To the reader: each result here is what a machine-learned model estimates the named functional would give, not a calculation or measurement. Some random noise has been added.

In this work, the binding energy (positive if they attract) (between neutral defects) for a Ge_In-C_P pair in ZB indium phosphide at the ML-predicted HSE06 level is 1.29 eV.
Going by ML-predicted r2SCAN, the relaxed film-substrate work of separation for a layer of Cu(111) on a substrate of LiNbO<sub>3</sub>(11-20) with 8.6 atoms of B per square nanometre sandwiched between them (remark: not checked against measurements) should be about 1.13 J/m2.
In the case of an overlayer of Ga(010) on NiSi<sub>2</sub>(110) with 5.9 O atoms per square nanometre at the buried interface (remark: this method has passed no lab check, and failed one on pairs that react), the work of adhesion (energy per area to part the interface into relaxed surfaces, leaving the impurity where the energy is lower) from ML-predicted r2SCAN+rVV10 is 1.4 J/m2.
According to ML-predicted HSE06, the binding energy (positive if they attract) (between neutral defects) for a pair made of interstitial hafnium and interstitial sulfur in cubic boron arsenide (F-43m) equals 2.0 eV.
Entry for the (Cuᵢ–Znᵢ) defect complex in hexagonal BN: ML-predicted HSE06 pairing energy for neutral defects (> 0 is attractive) = about 2.07 eV.
The value we adopt for the ML-predicted r2SCAN segregation energy (minimum dopant energy over interface sites minus its energy within the semiconductor) of an extra Nb atom between lattice sites located at the Ge(001)/SrSi boundary (remark: an idealized interface) is -2.52 eV.
The ML-predicted HSE06 result for the pairing energy (neutral defects, energy cost of separating the pair) of a vacancy–aluminum defect pair (V_Zn–Al_In) in IGZO (P2/m, no. 10, ordered mixed crystal) is about 0.0 eV.
Next is C on Cu's site next to interstitial Ti in Cu2O (Pn-3m), where ML-predicted HSE06 puts the pair binding energy (neutral pair from neutral constituents, positive means attraction) at about 2.35 eV.
The table lists the ML-predicted HSE06 binding energy E_b (positive if bound) for neutral defects for the complex formed by a Zn interstitial and a Fe substitutional in diamond cubic silicon (#227) as 2.5 eV.
For Co on Ge's site next to interstitial Ni in diamond-cubic Ge (Fd-3m), ML-predicted HSE06 gives the association energy for neutral defects (positive if bound) as about 1.6 eV.
Evaluating the energy of segregation (dopant at the optimal interface site minus dopant in the semiconductor) for Fe at an interstitial site at the Ta<sub>2</sub>AlC/Si(111) interface (remark: an idealized interface) with ML-predicted r2SCAN gives about -2.86 eV.
ML-predicted HSE06 predicts the pairing energy (neutral pair from neutral constituents, positive if bound) for a nearest-neighbor Zr_Zn–C_i pair in cubic zinc(II) sulfide to be 3.5 eV.
For the binding energy of the complex (positive means attraction) for neutral defects for boron incorporated on the silicon sublattice neighboring an interstitial hydrogen atom in zinc-blende Si₀.₅Ge₀.₅ (an ordered alloy), the ML-predicted HSE06 value is 1.9 eV.
In this work, the binding energy of the complex (neutral pair from neutral constituents, positive = bound) for substitutional Fe complexed with substitutional C (Fe_Ge–C_Ge) in α-germanium at the ML-predicted HSE06 level is 0.92 eV.
